Formula & Method & Remark & Hole barrier from the first layer into the second [eV] \\
\hline
Si/SiGe (Ge fraction 0.53125) heterostructure grown on Ge(001) & ML-HSE06 + spin-orbit coupling & this method failed a lab check & -0.25 \\
In0.1875Al0.0625Ga0.75As/In0.3125Ga0.6875P on GaAs(001) & ML-HSE06 + spin-orbit coupling & this method failed a lab check & 0.45 \\
Al0.75Ga0.25As0.25Sb0.75/MgS0.75Te0.25 on Al0.25Ga0.75Sb(001) & ML-HSE06 + spin-orbit coupling & this method failed a lab check & 1.53 \\
Al0.125Ga0.875As0.625P0.375/Zn0.5Mg0.5Se0.8125Te0.1875 on GaAs(001) & ML-HSE06 + spin-orbit coupling & this method failed a lab check & 0.69 \\
Hg$_{0.25}$Zn$_{0.4375}$Mg$_{0.3125}$S$_{0.0625}$Se$_{0.5625}$Te$_{0.375}$/CdS heterostructure grown on In$_{0.625}$Al$_{0.375}$As(001) & ML-HSE06 + spin-orbit coupling & this method failed a lab check & 0.97 \\
InAlSb (In fraction 0.125)/In$_{0.1875}$Al$_{0.8125}$As$_{0.375}$Sb$_{0.625}$ heterostructure grown on GaSb(110) & ML-HSE06 + spin-orbit coupling & this method failed a lab check & 0.24 \\
ZnS$_{0.375}$Se$_{0.3125}$Te$_{0.3125}$/In$_{0.125}$Ga$_{0.875}$As$_{0.75}$P$_{0.25}$ heterostructure grown on InP(001) & ML-HSE06 + spin-orbit coupling & this method failed a lab check & -0.51 \\
AlAsP (P fraction 0.25)/AlAsP (P fraction 0.1875) heterostructure grown on InP(001) & ML-HSE06 + spin-orbit coupling & this method failed a lab check & -0.01 \\
Al0.375Ga0.625As0.875P0.125/Si0.5Ge0.5 on Si(001) & ML-HSE06 + spin-orbit coupling & this method failed a lab check & -0.32 \\
InAs/InAsP (P fraction 0.625) heterostructure grown on GaP$_{0.0625}$Sb$_{0.9375}$(001) & ML-HSE06 + spin-orbit coupling & this method failed a lab check & 0.18 \\
SiGe (Ge fraction 0.28125)/Ge heterostructure grown on Si$_{0.375}$Ge$_{0.625}$(001) & ML-HSE06 + spin-orbit coupling & this method failed a lab check & -0.59 \\
Al0.1875Ga0.8125P/Al0.375Ga0.625P on AlP0.5625Sb0.4375(001) & ML-HSE06 + spin-orbit coupling & this method failed a lab check & 0.12 \\